Crystal & Symmetry & Case & Method & Remark & Result \\
\hline
WFe₄Au₅ & No. 123 & Fe_W + W_Fe antisite pair, charge: 0 & ML-r2SCAN & - & swap energy ΔE_swap for two nearby atoms 0.13 eV \\
TiAl(101) on TiSi2(111) (C54 structure) & - & - & ML-r²SCAN+rVV10 & this method failed a lab check & work of separation (WoS) 3.15 J m-2 \\
Ga₅Rh₄ & No. 164 & - & ML-r2SCAN & - & formation energy -0.61 eV atom⁻¹ \\
In₀.₀₆₂₅Al₀.₉₃₇₅P/zinc selenide heterojunction, strained to Ge (110) & - & - & ML-HSE06 + spin-orbit coupling & this method failed a lab check & hole barrier from In₀.₀₆₂₅Al₀.₉₃₇₅P into ZnSe 0.18 eV \\
amorphous Y44La36Si20 oxide & - & - & an ML model of a learned potential & - & density 5.13 g/cm³ \\
Pd3Pb on AlN(10-10) & - & - & ML-r2SCAN & - & interfacial energy per unit area (γ_int) 2.17 J m-2 \\
Sr(SeCN)₂ & No. 15 & native nitrogen interstitial (Nᵢ) & ML-HSE06 & further charges may be stable & ε(-/0) − E_v 2.02 eV \\
aluminum nitride (101̄0) (P6₃mc)/lanthanum lutetium oxide (100) (Pnma) junction & - & - & ML-r²SCAN+rVV10 & this method failed a lab check & work of interfacial separation 2.41 J m-2 \\
amorphous Ga₀.₄₃Zn₀.₂₅Hf₀.₂₁Si₀.₁₁O₁.₅₄ & - & - & ML-r²SCAN+rVV10 & a learned potential made the glass & formation energy per atom -2.45 eV atom⁻¹ \\
In0.25Ga0.75As/In0.125Al0.875Sb on GaSb(110) & - & - & ML-HSE06 + spin-orbit coupling & this method failed a lab check & hole barrier from In₀.₂₅Ga₀.₇₅As into In₀.₁₂₅Al₀.₈₇₅Sb -0.11 eV \\
CuBeIn₃Bi₄ & No. 215 & - & ML-r²SCAN+rVV10 & - & bulk modulus 47.9 GPa \\
1L tin disulfide/zinc(101̄0) & - & - & ML-r²SCAN+rVV10 & - & ideal work of separation (unrelaxed) 0.54 J m-2 \\